# Approximate values from a learned model for possibly hypothetical materials (not simulated directly)

Compound; Symmetry; Functional; Hole eff. mass [mₑ]
orthorhombic Be2ReO2HN2; Pmn2_1; ML-DFT-r2SCAN; 0.80